Note: every value here is a machine-learned estimate of the named method's result; none was calculated or measured. Some random noise has been added.

Our ML-r2SCAN estimate of the segregation energy (energy change on moving the dopant from inside the semiconductor to its most stable interface site) for As on the Ge sublattice at the plane of contact between Ni2P and Ge(001) (remark: an idealized interface) is -1.3 eV.
For one Ni atom in an interstitial position adjacent to interstitial Co in rock-salt MgO, ML-HSE06 gives the neutral-state binding energy as 2.25 eV.
Checked the ML-r2SCAN segregation energy (best interface site versus semiconductor bulk, negative values favour pile-up) for one Mg atom in place of a host Si atom sitting between the YGa6 film and the SiGe(001) surface (remark: an idealized interface) and got about -1.9 eV.
Using ML-HSE06, we find that the pairwise binding energy for an interstitial Co atom as a nearest neighbour of one F atom in an interstitial position in TiO2 (P42/mnm) (remark: all defects neutral) is about 3.4 eV.
With ML-HSE06, the binding energy (neutral pair relative to its separate neutral parts, positive if bound) for substitutional N on the O site immediately neighbouring interstitial Cu in β-Ga2O3 is 2.40 eV.
For Co(0001) on spinel-type MgGa2O4(001) with Mg at a dose of 5.8e14 cm^-2 between them (remark: this method failed a lab check: a work of adhesion's change between two substrates), ML-r2SCAN+rVV10 gives the relaxed separation work as about 1.4 J/m².
For reference, the ML-r2SCAN bulk-to-interface segregation energy for an interface between VSi2 (CrSi2 type) and SiGe(001) containing Ni at an interstitial site (remark: an idealized interface) is about -1.91 eV.
For the neutral-pair binding energy for Si (Fd-3m) containing a single Al interstitial and one Al atom in an interstitial position as nearest neighbours, the ML-HSE06 value is about 0.8 eV.
